# Predictions of a model fitted to DFT for possibly hypothetical materials (not first-principles results)

* ordered Sr₀.₅Ca₀.₅F₂ (Cmc2₁): ML-r2SCAN+rVV10 static dielectric constant 8.9
* Ca3Er3V6Ge2W3 (Pnma): ML-r2SCAN (remark: 4f levels left out) estimated bandgap 0.00 eV
* Si₂₇.₉B₇.₈Sr₅.₃O₃₁.₃N₂₇.₇ glass: ML-r2SCAN+rVV10 (remark: a learned potential made the glass) formation energy -2.01 eV per atom
* Mo1 O4 Rh1 (I4₁md): ML-r2SCAN+U effective hole mass 1.68 m₀
* SiO₂/HfO₂ (amorphous, oxide dipole layer with W/Ce = 75/25): ML-r2SCAN (remark: a learned potential made the glass; this method failed a lab check; the HfO2 is largely crystalline) V_t shift -0.393 V
* (11-20)-oriented In2 Pt1 Te5 surface (R3m): ML-r2SCAN+rVV10 work function φ 4.90 eV
* (110)-oriented Cu1 Ge1 N1 O1 surface (Pmc2₁): ML-r2SCAN ionization potential (IP) 5.59 eV
* a-HfO₂/Cr₃Ni interface: ML-r2SCAN (remark: a learned potential made the glass) unrelaxed work of separation 2.77 J/m²
* Al2 Ca3 O6 (R3c): ML-r2SCAN effective mass of electrons 0.48 m₀
* Si₃Ge (112) [P-4m2] [diamond structure (110)]/LaScO₃ (001) [Pnma] junction: ML-r2SCAN+rVV10 with HSE06 band edges ΔE_v (Si₃Ge relative to LaScO₃) 3.90 eV
* a-Sn₀.₈Al₀.₂O₁.₉/GaN interface: ML-r2SCAN with hybrid band edges (remark: a learned potential made the glass; this method failed a lab check) ΔE_c (Sn₀.₈Al₀.₂O₁.₉ minus GaN) -0.83 eV
* SrPdF4 (Fddd): ML-HSE06 estimated bandgap 3.46 eV